formula; method; remark; result
amorphous Ge22As49S29; ML-HSE06; a learned potential made the glass; estimated Eg excluding tail states 1.89 eV
amorphous tungsten-germanium-arsenic-selenium (9 at.% W, 4 at.% Ge, 50 at.% As and 37 at.% Se); ML-r2SCAN; a learned potential made the glass; static dielectric constant ε0 12.9